Surrogate-model predictions

estimated r2SCAN+rVV10 run on ScPd3(110) (Pm-3m)/MnPt(110) (P4/mmm) finished: work of separation W_sep = 3.62 J/m^2